# Predictions of a model fitted to DFT

Compound & Theory & Remark & Result \\
\hline
amorphous Hf0.6Sc0.4O1.8 on GaN & ML-r²SCAN with hybrid band edges & a learned potential made the glass; this method failed a lab check & conduction band offset ΔE_c (positive if lower in GaN) 1.8 eV \\
Sc0.6Zr0.4O1.46N0.16/Ge heterojunction & ML-r²SCAN with hybrid band edges & a learned potential made the glass; this method failed a lab check & conduction band offset ΔE_c (positive if lower in Ge) 2.2 eV \\
ZrN0.36O1.45/MoTe2 monolayer heterojunction & ML-r²SCAN with hybrid band edges & a learned potential made the glass; this method failed a lab check & conduction band offset ΔE_c (positive if lower in MoTe2) 1.1 eV \\
amorphous Si0.7La0.3O1.59P0.18 on 4H-SiC & ML-r²SCAN with hybrid band edges & a learned potential made the glass; this method failed a lab check & conduction band offset ΔE_c (positive if lower in 4H-SiC) 2.6 eV \\
TiN0.36O1.45/InGaAs2 heterojunction & ML-r²SCAN with hybrid band edges & a learned potential made the glass; this method failed a lab check & conduction band offset ΔE_c (positive if lower in InGaAs2) 1.1 eV \\
Sc2O3/Ga2AsSb heterojunction & ML-r²SCAN with hybrid band edges & a learned potential made the glass; this method failed a lab check & conduction band offset ΔE_c (positive if lower in Ga2AsSb) 2.4 eV \\
Zr2Y2O7/Si heterojunction & ML-r²SCAN with hybrid band edges & a learned potential made the glass; this method failed a lab check & conduction band offset ΔE_c (positive if lower in Si) 1.5 eV \\
amorphous Ta0.5Sc0.5O1.71N0.19 on 4H-SiC & ML-r²SCAN with hybrid band edges & a learned potential made the glass; this method failed a lab check & conduction band offset ΔE_c (positive if lower in 4H-SiC) 0.2 eV \\
SiN0.36O1.45/WS2 monolayer heterojunction & ML-r²SCAN with hybrid band edges & a learned potential made the glass; this method failed a lab check & conduction band offset ΔE_c (positive if lower in WS2) 2.5 eV \\
La0.7Ta0.3O1.8/InGaSb2 heterojunction & ML-r²SCAN with hybrid band edges & a learned potential made the glass; this method failed a lab check & conduction band offset ΔE_c (positive if lower in InGaSb2) 3.0 eV \\
Pr0.6Zr0.4O1.03N0.44/WSe2 monolayer heterojunction & ML-r²SCAN with hybrid band edges & a learned potential made the glass; this method failed a lab check; 4f levels left out & conduction band offset ΔE_c (positive if lower in WSe2) 2.2 eV \\
Al0.7Be0.3O0.82N0.35/GaN heterojunction & ML-r²SCAN with hybrid band edges & a learned potential made the glass; this method failed a lab check & conduction band offset ΔE_c (positive if lower in GaN) 2.2 eV \\
Lu0.9Mg0.1O1.45/Ge heterojunction & ML-r²SCAN with hybrid band edges & a learned potential made the glass; this method failed a lab check & conduction band offset ΔE_c (positive if lower in Ge) 2.6 eV \\
amorphous PNdO4 on GaN & ML-r²SCAN with hybrid band edges & a learned potential made the glass; this method failed a lab check; 4f levels left out & conduction band offset ΔE_c (positive if lower in GaN) 3.3 eV \\
TaYO4/InAs heterojunction & ML-r²SCAN with hybrid band edges & a learned potential made the glass; this method failed a lab check & conduction band offset ΔE_c (positive if lower in InAs) 3.1 eV \\
Ca0.9Al0.1O1.05/InAs heterojunction & ML-r²SCAN with hybrid band edges & a learned potential made the glass; this method failed a lab check & conduction band offset ΔE_c (positive if lower in InAs) 2.9 eV \\